Machine-learning estimates for known or invented materials (not simulated directly).

Calculations on the point defect Va(Sn)× in CsMnSn3O8 (P1) (tin chemical potential at its upper limit) with ML-r2SCAN meta-GGA yield a formation energy of 6.03 eV.
Calculations on a neutral Cu vacancy in La4CuZn3 (P-1) (Cu-rich) with ML-r2SCAN meta-GGA yield a formation energy of 0.57 eV.
With ML-r2SCAN meta-GGA, we obtain for a neutral Te vacancy in RbNa3Te2 (C2/m) (Te-rich) a formation energy of 3.98 eV.
With ML-r2SCAN meta-GGA, we obtain for the point defect Va(Tc)× in Tc3As (Cmcm) (technetium chemical potential at its upper limit) a formation energy of 0.71 eV.
Calculations on the point defect Va(La)× in LaBiIn (I-43d) (lanthanum chemical potential at its upper limit) with ML-r2SCAN meta-GGA yield a formation energy of 3.59 eV.
With ML-r2SCAN meta-GGA, we obtain for the point defect Va(Ba)× in ZrBa (Fm-3m) (barium chemical potential at its upper limit) a formation energy of 1.17 eV.
Calculations on the point defect Va(S)× in As2WAu2S7O2 (P-1) (sulfur chemical potential at its upper limit) with ML-r2SCAN+U yield a formation energy of 0.85 eV.
With ML-r2SCAN meta-GGA, we obtain for the point defect Va(O)× in V2W2O11 (Pnma) (oxygen chemical potential at its upper limit) a formation energy of 2.11 eV.
Calculations on the point defect Va(K)× in KSr3SbO6 (R-3c) (potassium chemical potential at its upper limit) with ML-r2SCAN meta-GGA yield a formation energy of 3.92 eV.
Calculations on a neutral Cu vacancy in Cr3Fe8CuPt6 (I4/mmm) (Cu-rich) with ML-r2SCAN meta-GGA yield a formation energy of 1.37 eV.
With ML-HSE06 hybrid DFT, we obtain for the point defect Va(O)× in CsPTeO6 (P312) (oxygen chemical potential at its upper limit) a formation energy of 2.29 eV.
With ML-r2SCAN+rVV10, we obtain for the point defect Va(Ba)× in Ba2AuAs3 (Fmmm) (barium chemical potential at its upper limit) a formation energy of 4.24 eV.
With ML-r2SCAN+rVV10, we obtain for the point defect Va(Sr)× in Sr8N5I (I-4) (strontium chemical potential at its upper limit) a formation energy of 2.93 eV.
Calculations on a neutral O vacancy in CrNi2VO6 (P-1) (O-rich) with ML-r2SCAN meta-GGA yield a formation energy of 4.14 eV.
With ML-r2SCAN meta-GGA, we obtain for the point defect Va(Er)× in ErRuAsO (P4/nmm) (erbium chemical potential at its upper limit) a formation energy of 7.61 eV.
Calculations on the point defect Va(Al)× in Al2Ti4Cl3 (P-3m1) (aluminum chemical potential at its upper limit) with ML-r2SCAN meta-GGA yield a formation energy of 2.17 eV.
Calculations on the point defect Va(O)× in YAsO3 (R3m) (oxygen chemical potential at its upper limit) with ML-r2SCAN meta-GGA yield a formation energy of 4.47 eV.
Calculations on the point defect Va(Sc)× in LiMgZnBeScSe5 (Pm) (scandium chemical potential at its upper limit) with ML-r2SCAN meta-GGA yield a formation energy of 7.44 eV.
Calculations on a neutral Se vacancy in BaSe2O4·2H2O (P21/c) (Se-rich) with ML-r2SCAN+rVV10 yield a formation energy of 2.70 eV.
Calculations on the point defect Va(P)× in Y3GeP2 (P63/mmc) (phosphorus chemical potential at its upper limit) with ML-r2SCAN meta-GGA yield a formation energy of 3.81 eV.
With ML-r2SCAN meta-GGA, we obtain for the point defect Va(Si)× in Mg6In3Si3RuRh (Pnma) (silicon chemical potential at its upper limit) a formation energy of 1.20 eV.
Calculations on the point defect Va(O)× in indium gallium zinc oxide (ZnInGaO4) (Cmcm) (oxygen chemical potential at its upper limit) with ML-r2SCAN meta-GGA yield a formation energy of 4.23 eV.
Calculations on a neutral Zn vacancy in Co2Zn (I4/mmm) (Zn-rich) with ML-r2SCAN meta-GGA yield a formation energy of 1.47 eV.
Calculations on the point defect Va(N)× in Th3AuN (Pbcn) (nitrogen chemical potential at its upper limit) with ML-r2SCAN+rVV10 yield a formation energy of 4.21 eV.
With ML-r2SCAN meta-GGA, we obtain for the point defect Va(O)× in ZnZr8O14 (Pbam) (oxygen chemical potential at its upper limit) a formation energy of 5.63 eV.
With ML-r2SCAN meta-GGA, we obtain for the point defect Va(Ti)× in TiNi2Sc (P4/mmm) (titanium chemical potential at its upper limit) a formation energy of 1.81 eV.
With ML-r2SCAN meta-GGA, we obtain for a neutral Co vacancy in TaCoZn (F-43m) (Co-rich) a formation energy of 1.72 eV.
Calculations on the point defect Va(O)× in CaZnSi2O6 (C2/c) (oxygen chemical potential at its upper limit) with ML-r2SCAN meta-GGA yield a formation energy of 5.69 eV.
With ML-r2SCAN+rVV10, we obtain for the point defect Va(S)× in ordered Sn0.5Ge0.5S2 (Pban) (sulfur chemical potential at its upper limit) a formation energy of 1.46 eV.
With ML-r2SCAN meta-GGA, we obtain for the point defect Va(N)× in NaSbN2 (R-3m) (nitrogen chemical potential at its upper limit) a formation energy of 1.73 eV.
With ML-r2SCAN meta-GGA, we obtain for the point defect Va(Sc)× in ScPd2Ca (Fm-3m) (scandium chemical potential at its upper limit) a formation energy of 2.48 eV.
Calculations on a neutral Ge vacancy in ScAgGe (P-62m) (Ge-rich) with ML-r2SCAN meta-GGA yield a formation energy of 2.18 eV.